| Compound | Space group | Case | Theory | Remark | Result |
|---|---|---|---|---|---|
| hexagonal Al5LiPd3Y2 | P63/mmc, hexagonal | - | ML-r²SCAN | - | Drude plasma frequency 3.74 eV |
| orthorhombic CdCs2O4Si | Cmc21, orthorhombic | - | ML-HSE | - | predicted energy gap 4.29 eV |
| amorphous Ge26P25S49 | - | - | ML-r²SCAN+D3 | a learned potential made the glass | form. energy -0.18 eV per atom |
| monoclinic F3O2Zr2 | Cc, monoclinic | - | ML-r²SCAN+U and HSE06 | - | electronic contribution to the dielectric constant 4.24 |
| tetragonal CuFeMgP2 | I-4m2, tetragonal | - | ML-r²SCAN | - | Drude plasma frequency 2.54 eV |
| orthorhombic B4SiTa4 | Immm, orthorhombic | - | ML-r²SCAN | - | G 194 GPa |
| tetragonal Cr4MgNb2O12 | I4/m, tetragonal | - | ML-r²SCAN+U | - | average electron effective mass 3.6 m_0 |
| rutile-type ruthenium dioxide (100) deposited on orthorhombic Ir2Si(100), lattice match 2 | - | - | ML-r²SCAN+rVV10 | this method failed a lab check | ideal work of separation 2.67 J/m^2 |
| tetragonal F8K2PaRb | I-4m2, tetragonal | - | ML-r²SCAN | - | hole effective mass m_p* 17.0 m_0 |
| monoclinic AsBeCuSe3 | Cm, monoclinic | - | ML-r²SCAN+rVV10 | - | G 30.4 GPa |
| Hf5Ga3 on InGaP2(001) | - | - | ML-r²SCAN | - | interface energy -0.42 J/m^2 |
| tantalum(110) in contact with zinc oxide (10−10) | - | - | ML-r²SCAN+rVV10 with HSE06 band edges | - | Schottky barrier height for electrons -0.27 eV |
| tetragonal Fe2LiNbP2 | P4/nmm, tetragonal | - | ML-r²SCAN | - | predicted energy gap 0.00 eV |
| tetragonal BaO10Pa4 | I4/mmm, tetragonal | - | ML-HSE | - | predicted energy gap 0.00 eV |
| interface between Zr3Cu4Si2 and AlGaSb2(001) | - | - | ML-r²SCAN with HSE06 band edges | this method failed a lab check | Schottky barrier height for electrons 0.48 eV |
| bct indium(101) on a monoclinic vanadium pentoxide (001) substrate | - | - | ML-r²SCAN+rVV10 with HSE06 band edges | this method failed a lab check | Schottky barrier height for electrons 0.31 eV |
| tetragonal Ag6Cu2Mg | P42/mnm, tetragonal | - | ML-r²SCAN | - | Drude plasma frequency 7.43 eV |
| a-Si–As–Sb–Te–Se (7 at.% Si, 26 at.% As, 12 at.% Sb, 13 at.% Te and 42 at.% Se) | - | - | ML-HSE | a learned potential made the glass | predicted bandgap without tail states 1.96 eV |
| amorphous silicon titanium oxide (Ti/(Si+Ti) = 0.31) | - | - | ML-r²SCAN | a learned potential made the glass | form. energy -2.94 eV per atom |
| trigonal As2CaZn2 | P-3m1, trigonal | ytterbium substituting for calcium (Yb_Ca) | ML-r²SCAN with HSE06 band edges | further charges may be stable | (+/0) defect level above the top of the valence band 0.16 eV |
| S18H30F2O2As2 | P-1 | - | ML-r²SCAN+rVV10 | - | heat of formation -0.41 eV per atom |
| monoclinic Ge4K4Nb3O20Sb | P21, monoclinic | - | ML-r²SCAN | - | predicted energy gap 3.68 eV |
| interface between diplatinum silicide and c-BN(001) | - | - | ML-r²SCAN with HSE06 band edges | this method failed a lab check | Schottky barrier height for electrons 3.29 eV |
| a-SiKGeOx (Si:K:Ge = 57:30:13) | - | - | ML-r²SCAN+rVV10 | a learned potential made the glass | elastic modulus 41.0 GPa |